Values estimated by a neural network (not calculations):

At the ML model of a dielectric-dependent hybrid + spin-orbit coupling level, the β-Al$_{0.5}$In$_{0.5}$GaO$_3$/β-Ga$_2$O$_3$ heterojunction, strained to β-In$_{0.25}$Ga$_{1.75}$O$_3$ (010) (remark: this method failed a lab check) shows a hole barrier from the first layer into the second of 0.17 eV. At the ML-HSE06 + spin-orbit coupling level, the InAs$_{0.9375}$Sb$_{0.0625}$/In$_{0.5625}$Ga$_{0.4375}$As$_{0.875}$Sb$_{0.125}$ heterojunction, strained to In$_{0.125}$Ga$_{0.875}$As (001) (remark: this method failed a lab check) shows a hole barrier from the first layer into the second of 0.05 eV. At the ML-DFT-r2SCAN level, amorphous Al61Si34Cu5 oxide (remark: a learned potential made the glass) shows a static dielectric constant of 6.84. At the ML-r2SCAN+rVV10 level, InSe monolayer on a Ni (100) electrode shows a unrelaxed work of separation of 1.88 J/m². At the ML-r2SCAN+rVV10 with HSE06 band edges level, interstitial H in K2BaSiTe4 [I-42m] (remark: further charges may be stable) shows a transition level above valence band (+1/0) of 0.91 eV. At the ML-DFT-r2SCAN level, the interchange of one Zr atom and one Zn atom in PZn$_{23}$Zr$_6$ [Fm$\bar{3}$m, No. 225] (charge: 0) shows an energy to exchange two nearby atoms of 2.43 eV. At the ML-DFT-r2SCAN level, GeHfLi [P4/nmm, No. 129] (remark: without LO-TO splitting) shows a top optical phonon of 388 cm-1. At the ML-r2SCAN+rVV10 level, Sn6Se3Pt2 [R-3m] (remark: without LO-TO splitting) shows a top optical phonon of 171 cm-1.